formula & symmetry & theory & constant-volume specific heat (Cv, 298 K) [J/g·K] \\
\hline
Gd5Y3TiCO16 & P1 & ML-r2SCAN meta-GGA & 0.365 \\
cubic praseodymium manganese cobalt germanide PrMn2Co3Ge2 & Fm-3m & ML-r2SCAN meta-GGA & 0.331 \\
AgMnV4Se8 & F-43m & ML-r2SCAN meta-GGA & 0.331 \\
orthorhombic strontium mercury fluoride Sr2HgF8 & Immm & ML-r2SCAN meta-GGA & 0.473 \\
Li2HgSnTe4 & I-42m & ML-r2SCAN meta-GGA & 0.221 \\
orthorhombic sodium indium titanium oxide NaInTiO4 & Pnma & ML-r2SCAN meta-GGA & 0.549 \\
monoclinic Sr2NBiO6 & P2_1/c & ML-r²SCAN+U & 0.384 \\
Sr3Ca3B4As8 & Pnnm & ML-r²SCAN+rVV10 & 0.382 \\
orthorhombic UPO5 & Pbcm & ML-r²SCAN+U & 0.352 \\
MnInBTe4 & I-4 & ML-r²SCAN+rVV10 & 0.231 \\
rhombohedral intermetallic Ca4Sm3Mg2Pd3 & R3m & ML-r2SCAN meta-GGA & 0.296 \\
orthorhombic C2HCuN4O2 & P2_12_12_1 & ML-r²SCAN+rVV10 & 0.767 \\
monoclinic TaOP & P2_1/c & ML-r2SCAN meta-GGA & 0.259 \\
orthorhombic Hg3BeCa2Te2O12 & Iba2 & ML-r2SCAN meta-GGA & 0.335 \\
tetragonal K2NbBr6 (potassium hexabromoniobate(IV)) & P4/mnc & ML-r²SCAN+rVV10 & 0.335 \\
hexagonal Mg3AlO6H3 & P6_3/m & ML-r2SCAN meta-GGA & 1.05 \\